* InPd₃Ti (space group #12): ML-r2SCAN ωp 2.9 eV
* AgScZr₂Se₃ (space group #166): ML-r2SCAN+rVV10 shear modulus of elasticity 33 GPa
* β-In0.25Ga1.75O3/β-Al1.25Ga0.75O3 on β-Al0.75In0.5Ga0.75O3(001): an ML model of a dielectric-dependent hybrid + spin-orbit coupling (remark: this method failed a lab check) conduction band offset Ec(second layer) − Ec(first layer) 1.2 eV
* Ni₆Ti₂CaGe₃N₃ (space group #63): ML-r2SCAN+rVV10 predicted band-gap energy 0.0 eV
* W₇Rb₁₆O₂₉ (space group #1): ML-r2SCAN predicted band-gap energy 2.9 eV
* Ag₂Y₆N(0 0 1) surface (space group #14): an ML model of the study of adsorption in HSE06+D4 (starting from r2SCAN's structures) CO adsorption energy (HSE06+D4) -3.2 eV
* GaAlAg₂La₄ (space group #166): ML-r2SCAN predicted band-gap energy 0.0 eV
* ZrRh3In2 (space group Cmmm), (010) surface: an ML model of the study of adsorption in HSE06 (starting from r2SCAN's structures) oxygen adsorption energy calculated with the HSE06 hybrid functional 1.1 eV